Estimated by a model fitted to DFT

cobalt disilicide (space group Fm-3m, No. 225), migration of the Y$_\text{Si}$–V$_\text{Si}$ pair, fluorite-type by surrogate DFT-r2SCAN => migration barrier 2.27 eV
carborundum (space group F-43m, No. 216), migration of the Cu$_\text{Si}$–V$_\text{Si}$ pair, 3C, charge state -2 by surrogate DFT-r2SCAN => migration barrier 3.64 eV
zinc monoselenide, diffusion of interstitial P, charge state -1 by surrogate DFT-r2SCAN => migration barrier 0.84 eV
YOF (space group R-3m), Ar migration by the interstitial mechanism, rhombohedral, charge 0 by surrogate DFT-r2SCAN => migration barrier 1.38 eV
zirconium(IV) oxide (space group P4$_{2}$/nmc, No. 137), diffusion of interstitial Ag, tetragonal, charge state +1 by estimated DFT-r2SCAN => migration barrier 1.51 eV
HfSiO4 (space group I41/amd), Ba migration by the interstitial mechanism, zircon-type, charge +2 by surrogate DFT-r2SCAN => migration barrier 0.77 eV
aluminum(III) oxide (space group R-3c, No. 167), diffusion of interstitial Cd, corundum, charge state 0 by ML-DFT-r2SCAN => migration barrier 1.32 eV
diindium trioxide (space group Ia-3, No. 206), migration of the Ta$_\text{In}$–V$_\text{In}$ pair, bixbyite, charge state -3 by ML-predicted DFT-r2SCAN => migration barrier 2.85 eV